The following values are all machine-learning estimates of the named functional's results, rather than calculations or measurements. Some random noise has been added.

What does ML-estimated HSE06 give for the capture energy (drop in energy on adding one neutral interstitial to the neutral cluster) of one Cr atom in an interstitial position added to a monovacancy with three Ge substituted in its first shell in Si (Fd-3m)? about 3.0 eV.
For the binding energy (cost of moving the two defects far apart, all species neutral) for substitutional Cd on the Ti site next to substitutional In on the Sr site in tetragonal SrTiO3, the ML-estimated HSE06 value is 3.0 eV.
With ML-estimated r2SCAN, the segregation energy (final minus initial energy as the dopant leaves the semiconductor interior for the best interface site) for the Ni_i defect at the Ti2Cu3 (relaxed from COD 1525232)/Si(110) interface (remark: an idealized interface) is -1.7 eV.
The table lists the ML-estimated HSE06 binding energy (drop in energy from two distant neutral defects to one neutral pair) for a complex of an extra Pt atom between lattice sites and one Zr atom in an interstitial position at nearest-neighbour separation in Si (Fd-3m) as about 1.1 eV.
The ML-estimated r2SCAN prediction for the best-site segregation energy of an interstitial Cu atom placed at the amorphous Y0.6B0.4O1.5-on-Si(001) interface (remark: an idealized interface; a learned potential made the glass) is 0.2 eV.
If ML-estimated HSE06 is used for the nearest-neighbour configuration of one Mg atom in place of a host Si atom and one Se atom in place of a host Ge atom in SiGe (F-43m), the resulting association energy (energy released on pairing, with all species neutral) is 3.1 eV.
The ML-estimated r2SCAN+rVV10 relaxed separation work (lower of the values for leaving the impurity on the film or on the substrate) for the interface between Rh(001) and rutile-type TiO2(110) containing 3.9e14 atoms/cm² of F (remark: this method failed a lab check: a work of adhesion's change between two substrates) is 1.8 J/m2.
Modelling a defect pair in BAs with F occupying one As site next to the Hf_B substitutional defect with ML-estimated HSE06, one finds that the neutral complex binding energy is 3.0 eV.
The table lists the ML-estimated r2SCAN+rVV10 interfacial work of separation (both surfaces relaxed, impurity retained by the one that binds it more strongly) for the Ru(0001)/B-ended aluminium diboride-type NbB2(0001) interface with a sheet density of 8.6e14 F atoms per cm² (remark: this method has passed no lab check, and failed one on pairs that react) as about 0.9 J/m².
Using ML-estimated HSE06, we find that the binding energy (drop in energy from two distant neutral defects to one neutral pair) for the Ge monovacancy and the Mo_Ge substitutional defect in adjacent positions in the germanium lattice is 1.71 eV.
If ML-estimated HSE06 is used for one Al atom in an interstitial position with substitutional Cl as its nearest neighbour in silicon (remark: all defects neutral), the resulting defect-defect binding energy is 2.94 eV.
Using ML-estimated HSE06, we find that the binding energy (separated minus paired, all defects neutral) for a defect pair in fluorite CaF2 with interstitial N next to the C_i defect is about 5.5 eV.
Evaluating the interface segregation energy for Ta at an interstitial site at the interface of HfGe2 (C49) on Si(110) (remark: an idealized interface) with ML-estimated r2SCAN gives -2.2 eV.
[ML-estimated HSE06] The association energy (energy released on pairing, with all species neutral) for rhombohedral LaAlO3 with the vanadium-on-La substitution sitting right next to one Pd atom in place of a host Al atom is 1.6 eV.
